Machine-learning estimates, not calculations

{"compound": "Ga₄GeO₈(201̄) deposited on cadmium telluride (111)B", "method": "ML-predicted r2SCAN+rVV10", "work of separation [J/m²]": 0.43}
{"compound": "cuprous oxide (110) deposited on Gd₃NbO₇(100)", "method": "ML-predicted r2SCAN+rVV10", "work of separation [J/m²]": 2.15}
{"compound": "aluminum(110) deposited on zinc telluride (100)", "method": "ML-predicted r2SCAN+rVV10", "remark": "this method failed a lab check: work of separation", "work of separation [J/m²]": 0.7}
{"compound": "P63/mmc Zr(0001) on P42/mnm IrO2(101)", "method": "ML-predicted r2SCAN+rVV10", "work of separation [J/m²]": 6.47}
{"compound": "dicalcium silicide (100) deposited on gallium antimonide (111)B", "method": "ML-predicted r2SCAN+rVV10", "work of separation [J/m²]": 1.51}
{"compound": "Pbcn CaB2O4(001) on Pnnm InS(010)", "method": "ML-predicted r2SCAN+rVV10", "work of separation [J/m²]": 0.54}
{"compound": "V₆Si₅(110) deposited on potassium sulfate (001)", "method": "ML-predicted r2SCAN+rVV10", "remark": "this method failed a lab check: work of separation", "work of separation [J/m²]": 0.23}
{"compound": "sodium tantalate (001) (orthorhombic perovskite structure) covered by calcium(111)", "method": "ML-predicted r2SCAN+rVV10", "remark": "this method failed a lab check: a work of adhesion's change between two substrates", "work of separation [J/m²]": 1.61}
{"compound": "ditantalum silicide (101) deposited on Ti₂AlC(0001)", "method": "ML-predicted r2SCAN+rVV10", "work of separation [J/m²]": 4.12}
{"compound": "lanthanum dihydride (110) deposited on gold(100)", "method": "ML-predicted r2SCAN+rVV10", "work of separation [J/m²]": 1.92}
{"compound": "cobalt aluminide (110) deposited on Co₂FeAl(111)", "method": "ML-predicted r2SCAN+rVV10", "work of separation [J/m²]": 3.78}
{"compound": "P4/nmm TaMoN(001) on R-3m Ge4As2Te7(0001)", "method": "ML-predicted r2SCAN+rVV10", "remark": "this method failed a lab check: work of separation", "work of separation [J/m²]": 0.86}
{"compound": "TiAlN₂(001) [rock salt (100)] deposited on BaZrN₂(001)", "method": "ML-predicted r2SCAN+rVV10", "remark": "this method failed a lab check: work of separation", "work of separation [J/m²]": 1.6}
{"compound": "nickel ditelluride (0001) deposited on Nb₃Te(111)", "method": "ML-predicted r2SCAN+rVV10", "work of separation [J/m²]": 2.53}
{"compound": "hexagonal yttrium disilicide (101̄0) deposited on tantalum diboride (101̄1)", "method": "ML-predicted r2SCAN+rVV10", "work of separation [J/m²]": 2.15}
{"compound": "tin dioxide (100) deposited on neodymium scandate (001)", "method": "ML-predicted r2SCAN+rVV10", "work of separation [J/m²]": 2.48}
{"compound": "platinum(111) deposited on tetragonal germanium dioxide (100)", "method": "ML-predicted r2SCAN+rVV10", "remark": "this method failed a lab check: work of separation", "work of separation [J/m²]": 0.69}
{"compound": "magnesium antimonide (101̄1) deposited on barium iodide (001)", "method": "ML-predicted r2SCAN+rVV10", "work of separation [J/m²]": 0.4}
{"compound": "CaZnF₄(001) deposited on titanium dioxide (112) [I4₁/amd]", "method": "ML-predicted r2SCAN+rVV10", "work of separation [J/m²]": 1.59}
{"compound": "P4/mmm MnIr(112) on Pnma BaCu2Se2(001)", "method": "ML-predicted r2SCAN+rVV10", "remark": "this method failed a lab check: work of separation", "work of separation [J/m²]": 2.51}
{"compound": "Cu₃Sn(100) deposited on cobalt monogermanide (100)", "method": "ML-predicted r2SCAN+rVV10", "work of separation [J/m²]": 2.49}
{"compound": "trigonal lanthanum oxide (0001) deposited on yttrium fluoride (101)", "method": "ML-predicted r2SCAN+rVV10", "work of separation [J/m²]": 1.22}
{"compound": "zinc monoarsenide (010) deposited on calcium molybdate (001)", "method": "ML-predicted r2SCAN+rVV10", "work of separation [J/m²]": 0.43}
{"compound": "P63/mmc Ti(10-10) on Pm-3n V3Si(100)", "method": "ML-predicted r2SCAN+rVV10", "work of separation [J/m²]": 4.89}
{"compound": "C2/m Ga4GeO8(001) on F-43m InP(110)", "method": "ML-predicted r2SCAN+rVV10", "work of separation [J/m²]": 0.75}
{"compound": "Pm-3n Nb3Au(100) on Fm-3m InTe(111)", "method": "ML-predicted r2SCAN+rVV10", "work of separation [J/m²]": 2.57}
{"compound": "iridium(100) deposited on AlGaAs₂(112) [zincblende (110)]", "method": "ML-predicted r2SCAN+rVV10", "remark": "this method failed a lab check: work of separation", "work of separation [J/m²]": 3.76}
{"compound": "Mo₃Ga(100) deposited on calcium sulfate (010)", "method": "ML-predicted r2SCAN+rVV10", "remark": "this method failed a lab check: work of separation", "work of separation [J/m²]": 0.87}
{"compound": "germanium(110) deposited on silver gallium sulfide (103)", "method": "ML-predicted r2SCAN+rVV10", "work of separation [J/m²]": 1.36}
{"compound": "R-3c Ti2O3(11-20) on I41/amd Sn(110)", "method": "ML-predicted r2SCAN+rVV10", "work of separation [J/m²]": 0.84}
{"compound": "SrTl(100) deposited on calcium fluoride (110)", "method": "ML-predicted r2SCAN+rVV10", "remark": "this method failed a lab check: work of separation", "work of separation [J/m²]": 0.54}
{"compound": "V₂GaC(0001) deposited on yttrium dihydride (111)", "method": "ML-predicted r2SCAN+rVV10", "work of separation [J/m²]": 2.62}